At the ML-DFT-r2SCAN level, the (11-21) surface plane of C<sub>12</sub>N<sub>6</sub>Ta<sub>9</sub>Y<sub>7</sub> [P-31m, No. 162] shows a surface energy of 1.5 J/m^2.
At the ML-RPBE level, the (11-23) surface plane of Cu<sub>8</sub>Rh<sub>3</sub> [R-3, No. 148] shows an adsorption energy of atomic oxygen at the GGA-RPBE level of 0.6 eV.